Learned estimates of DFT results for real and hypothetical materials (not calculations).

Task: estimate the ML-r²SCAN+rVV10 and r²SCAN result for Ag6TaNbS8 (space group P-4m2).
Answer: maximum squared thickness-shear coupling factor 0.6 %

Q: What does ML-r²SCAN+U and HSE06 give for BaZnF4 (space group Cmc21)?
A: The maximum squared thickness-shear coupling factor is 9.3 %.

Task: estimate the ML-DFT-r2SCAN result for AgAlSiS₄ (space group I4̄).
Answer: maximum squared thickness-shear coupling factor 2.7 %

Q: What does ML-r²SCAN+rVV10 and r²SCAN give for potassium trisulfide (K₂S₃) (space group P6₁)?
A: The maximum squared thickness-shear coupling factor is 1.1 %.

Task: estimate the ML-DFT-r2SCAN result for SrInPO (space group P6₃mc).
Answer: maximum squared thickness-shear coupling factor 5.8 %

Task: estimate the ML-DFT-r2SCAN result for LaAl₂N₃ (space group Cm).
Answer: maximum squared thickness-shear coupling factor 6.9 %

Q: What does ML-DFT-r2SCAN give for lithium indium sulfide (LiInS₂) (space group Pna2₁)?
A: The maximum squared thickness-shear coupling factor is 4.3 %.

Task: estimate the ML-r²SCAN+rVV10 and r²SCAN result for bismuth diselenide (BiSe₂) (space group P2₁).
Answer: maximum squared thickness-shear coupling factor 0.5 %

Task: estimate the ML-r²SCAN+U and HSE06 result for K2MnAs2O7 (space group P-421m).
Answer: maximum squared thickness-shear coupling factor 0.5 %

Task: estimate the ML-DFT-r2SCAN result for ZnCu6SiWS9 (space group P63mc).
Answer: maximum squared thickness-shear coupling factor 0.1 %

Task: estimate the ML-DFT-r2SCAN result for YGaIn₂O₆ (space group R3).
Answer: maximum squared thickness-shear coupling factor 2.5 %

Task: estimate the ML-r²SCAN+U and HSE06 result for CdCoTeO₆ (space group C2).
Answer: maximum squared thickness-shear coupling factor 2.1 %

Task: estimate the ML-DFT-r2SCAN result for B₂GeO₅ (space group Cmc2₁).
Answer: maximum squared thickness-shear coupling factor 2.1 %

Q: What does ML-r²SCAN+rVV10 and r²SCAN give for ZnInGaTe3S (space group P1)?
A: The maximum squared thickness-shear coupling factor is 1.0 %.

Task: estimate the ML-DFT-r2SCAN result for InCd₂O₂(AsO₄) (space group Cmc2₁).
Answer: maximum squared thickness-shear coupling factor 4.5 %

Task: estimate the ML-r²SCAN+rVV10 and r²SCAN result for Na₂YIn₄Sb₅P₄ (space group P1).
Answer: maximum squared thickness-shear coupling factor 1.7 %

Q: What does ML-DFT-r2SCAN give for Ag₂HgGeO₄ (space group Pmn2₁)?
A: The maximum squared thickness-shear coupling factor is 15.5 %.

Q: What does ML-DFT-r2SCAN give for GdAcZn₂As₂O₂ (space group P4mm)?
A: The maximum squared thickness-shear coupling factor is 7.7 %.

Task: estimate the ML-DFT-r2SCAN result for Ag₂ZnSiSe₂S₂ (space group C2).
Answer: maximum squared thickness-shear coupling factor 4.2 %

Q: What does ML-r²SCAN+rVV10 and r²SCAN give for ordered Ga₀.₂Al₀.₈Sb (space group Imm2)?
A: The maximum squared thickness-shear coupling factor is 0.3 %.

Q: What does ML-DFT-r2SCAN give for K₃Ba₂Be₆AsF₂₂ (space group C2)?
A: The maximum squared thickness-shear coupling factor is 5.2 %.

Q: What does ML-r²SCAN+rVV10 and r²SCAN give for potassium tetrasulfide (KS₂) (space group P2₁)?
A: The maximum squared thickness-shear coupling factor is 0.6 %.

Q: What does ML-r²SCAN+rVV10 and r²SCAN give for AlAsS₄ (space group I222)?
A: The maximum squared thickness-shear coupling factor is 0.6 %.

Task: estimate the ML-DFT-r2SCAN result for Zn₂Cu₆Si₂WS₁₂ (space group P6₃mc).
Answer: maximum squared thickness-shear coupling factor 0.1 %

Task: estimate the ML-DFT-r2SCAN result for Sr₂Au₂SiO₇ (space group P2₁).
Answer: maximum squared thickness-shear coupling factor 1.6 %

Task: estimate the ML-DFT-r2SCAN result for BaAc₂Zr₂Ge₆O₂₀ (space group P1).
Answer: maximum squared thickness-shear coupling factor 2.2 %

Q: What does ML-r²SCAN+U+rVV10 and HSE06 give for ferric iodide (FeI₃) (space group P312)?
A: The maximum squared thickness-shear coupling factor is 0.1 %.

Q: What does ML-DFT-r2SCAN give for Ag2CdSiSe2S2 (space group Fmm2)?
A: The maximum squared thickness-shear coupling factor is 4.2 %.

Task: estimate the ML-DFT-r2SCAN result for Na₅Sc₄Si₄O₁₆Cl (space group I4̄).
Answer: maximum squared thickness-shear coupling factor 1.4 %

Task: estimate the ML-DFT-r2SCAN result for Ba₃(BiO₃)(PO₄) (space group P6₃mc).
Answer: maximum squared thickness-shear coupling factor 2.0 %

Task: estimate the ML-r²SCAN and HSE06 result for ordered La₃MnAl₀.₅In₀.₅S₇ (space group P6₃).
Answer: maximum squared thickness-shear coupling factor 15.4 %

Q: What does ML-DFT-r2SCAN give for ordered BeGe₀.₅Sn₀.₅P₂ (space group I4̄)?
A: The maximum squared thickness-shear coupling factor is 0.1 %.